Neural-network predictions for possibly hypothetical materials (not calculations).

Formula & Theory & Remark & Valence band offset of the first layer with respect to the second layer [eV] \\
\hline
Y0.5Bi0.5ScO3/BaTiO3 heterostructure on AgTa0.25Sb0.75O3(001) & an ML model of a dielectric-dependent hybrid + spin-orbit coupling & this method failed a lab check & 0.8 \\